Surrogate-model predictions

Formula  Method  Remark  W_sep [J/m2]
Ce(111) on a VSi-terminated V3Si(001) (A15 type) substrate  estimated r²SCAN+rVV10  this method has passed no lab check, and failed one on pairs that react  3.2
P63/mmc Ti(10-11) on I4/mmm TiGa3(112)  estimated r²SCAN+rVV10  -  3.68
tetragonal CoPt(101)/hexagonal BeO(10-10) interface  estimated r²SCAN+rVV10  this method failed a lab check: work of separation  1.59
L12 HfIr3(110)/orthorhombic Pd2B(101) interface  estimated r²SCAN+rVV10  -  4.64